Surrogate-model predictions

[ML-HSE06 hybrid DFT] 4H-silicon carbide, Mg-F pair (Mg_C–F_i): binding energy Eb for Mg_C (q = +2) + F_i (q = +1) → (Mg_C–F_i) (q = +3) (> 0 is attractive) = 1.9 eV
[surrogate HSE06 hybrid DFT] CuAu-I ordered InGaAs2, Na-Nb pair (Na_Ga–Nb_In), chemically ordered alloy: binding energy Eb for neutral defects (> 0 is attractive) = 1.53 eV
[ML-HSE06 hybrid DFT] diamond cubic silicon [Fd-3m], O-H pair (O_Si–H_i): binding energy Eb for EF at midgap (> 0 is attractive) = 2.09 eV
[surrogate HSE06 hybrid DFT] zinc-blende SiGe [F-43m], interstitial Cu next to interstitial H, an ordered alloy: binding energy Eb for EF at the CBM (> 0 is attractive) = 0.72 eV
[surrogate HSE06 hybrid DFT] rutile TiO2 [P42/mnm], Al on Ti's site next to Te on O's site: binding energy Eb for Al_Ti (q = 0) + Te_O (q = +6) → (Al_Ti–Te_O) (q = +6) (> 0 is attractive) = 1.12 eV
[surrogate HSE06 hybrid DFT] baddeleyite-type hafnium oxide, Al-Cu pair (Al_Hf–Cu_Hf): binding energy Eb for Al_Hf (q = 0) + Cu_Hf (q = 0) → (Al_Hf–Cu_Hf) (q = 0) (> 0 is attractive) = 1.29 eV
[ML-HSE06 hybrid DFT] wurtzite zinc oxide, H-Zn pair (H_i–Zn_i): binding energy Eb for H_i (q = +1) + Zn_i (q = +2) → (H_i–Zn_i) (q = +3) (> 0 is attractive) = -0.88 eV
[estimated HSE06 hybrid DFT] monoclinic zirconia [P21/c], C-vacancy pair (C_Zr–V_Zr): binding energy Eb for C_Zr (q = 0) + V_Zr (q = -1) → (C_Zr–V_Zr) (q = -1) (> 0 is attractive) = 1.25 eV
[surrogate HSE06 hybrid DFT] rhombohedral lanthanum aluminate [R-3c], Hf-In pair (Hf_Al–In_La): binding energy Eb for neutral defects (> 0 is attractive) = 0.22 eV
[ML-estimated HSE06 hybrid DFT] beta-silicon nitride [P63/m], Na-Li pair (Na_Si–Li_i): binding energy Eb for Na_Si (q = -1) + Li_i (q = +1) → (Na_Si–Li_i) (q = 0) (> 0 is attractive) = 1.52 eV
[ML-HSE06 hybrid DFT] carbon (C) [Fd-3m], Ga-Cr pair (Ga_C–Cr_i): binding energy Eb for EF at the CBM (> 0 is attractive) = 0.61 eV
[ML-predicted HSE06 hybrid DFT] tetragonal SrTiO3 [I4/mcm], Ga on Ti's site next to La on Ti's site: binding energy Eb for Ga_Ti (q = -1) + La_Ti (q = +1) → (Ga_Ti–La_Ti) (q = 0) (> 0 is attractive) = 0.49 eV
[ML-estimated HSE06 hybrid DFT] zinc-blende ZnSe, Cu-N pair (Cu_Zn–N_Se): binding energy Eb for EF at midgap (> 0 is attractive) = -0.49 eV
[ML-estimated HSE06 hybrid DFT] cubic scandium oxide, P-Be pair (P_O–Be_i): binding energy Eb for neutral defects (> 0 is attractive) = 2.64 eV
[ML-predicted HSE06 hybrid DFT] IGZO (InGaZnO4) [P2/m], Mg-O pair (Mg_In–O_i), chemically ordered alloy: binding energy Eb for EF at the VBM (> 0 is attractive) = 0.85 eV
[surrogate HSE06 hybrid DFT] wurtzite AlN [P63mc], Sn on Al's site next to a vacancy of Al: binding energy Eb for Sn_Al (q = +1) + V_Al (q = -3) → (Sn_Al–V_Al) (q = -2) (> 0 is attractive) = 1.86 eV
[ML-predicted HSE06 hybrid DFT] zircon-type hafnium silicate, Cu-N pair (Cu_Hf–N_O): binding energy Eb for Cu_Hf (q = -1) + N_O (q = +2) → (Cu_Hf–N_O) (q = +1) (> 0 is attractive) = 3.75 eV
[surrogate HSE06 hybrid DFT] ZnTe [F-43m], Ti on Zn's site next to interstitial Fe: binding energy Eb for EF at the VBM (> 0 is attractive) = -0.7 eV
[ML-HSE06 hybrid DFT] alpha-quartz GeO2 [P3121], Ta on Ge's site next to interstitial Ni: binding energy Eb for Ta_Ge (q = +1) + Ni_i (q = 0) → (Ta_Ge–Ni_i) (q = +1) (> 0 is attractive) = 0.14 eV
[ML-estimated HSE06 hybrid DFT] alpha-alumina [R-3c], C-Li pair (C_O–Li_i): binding energy Eb for neutral defects (> 0 is attractive) = 5.37 eV
[estimated HSE06 hybrid DFT] cubic Y2O3 [Ia-3], Cu on Y's site next to Mg on Y's site: binding energy Eb for Cu_Y (q = -1) + Mg_Y (q = -1) → (Cu_Y–Mg_Y) (q = -2) (> 0 is attractive) = 0.13 eV
[ML-predicted HSE06 hybrid DFT] β-gallium oxide, C-Cu pair (C_Ga–Cu_i): binding energy Eb for C_Ga (q = +1) + Cu_i (q = +1) → (C_Ga–Cu_i) (q = +2) (> 0 is attractive) = 0.71 eV
[estimated HSE06 hybrid DFT] rock-salt magnesium oxide, Ge-Hf pair (Ge_Mg–Hf_Mg): binding energy Eb for Ge_Mg (q = +2) + Hf_Mg (q = +2) → (Ge_Mg–Hf_Mg) (q = +4) (> 0 is attractive) = -1.56 eV
[ML-predicted HSE06 hybrid DFT] quartz (silica) [P3221], Mg-vacancy pair (Mg_Si–V_Si): binding energy Eb for EF at midgap (> 0 is attractive) = 2.12 eV
[ML-estimated HSE06 hybrid DFT] wurtzite gallium nitride, Y-Cr pair (Y_Ga–Cr_i): binding energy Eb for Y_Ga (q = 0) + Cr_i (q = +1) → (Y_Ga–Cr_i) (q = +1) (> 0 is attractive) = 0.27 eV
[ML-HSE06 hybrid DFT] zinc-blende gallium arsenide, La-C pair (La_Ga–C_i): binding energy Eb for EF at the VBM (> 0 is attractive) = 0.46 eV
[ML-HSE06 hybrid DFT] rutile tin dioxide, Sb-Sr pair (Sb_Sn–Sr_Sn): binding energy Eb for Sb_Sn (q = +1) + Sr_Sn (q = -1) → (Sb_Sn–Sr_Sn) (q = 0) (> 0 is attractive) = 0.72 eV
[surrogate HSE06 hybrid DFT] bixbyite indium oxide [Ia-3], Ba-Be pair (Ba_In–Be_In): binding energy Eb for EF at midgap (> 0 is attractive) = 1.01 eV
[ML-HSE06 hybrid DFT] cubic boron arsenide, B-Cl pair (B_As–Cl_i): binding energy Eb for B_As (q = 0) + Cl_i (q = +1) → (B_As–Cl_i) (q = +1) (> 0 is attractive) = 2.21 eV
[ML-HSE06 hybrid DFT] zinc-blende gallium phosphide, In-Zr pair (In_Ga–Zr_Ga): binding energy Eb for In_Ga (q = 0) + Zr_Ga (q = 0) → (In_Ga–Zr_Ga) (q = 0) (> 0 is attractive) = 0.06 eV
[estimated HSE06 hybrid DFT] ZB indium phosphide, Ca-vacancy pair (Ca_In–V_In): binding energy Eb for Ca_In (q = -1) + V_In (q = 0) + h⁺ → (Ca_In–V_In) (q = 0) (> 0 is attractive) = 1.42 eV
[ML-estimated HSE06 hybrid DFT] α-tin monoxide, H-K pair (H_i–K_i): binding energy Eb for EF at the VBM (> 0 is attractive) = -0.05 eV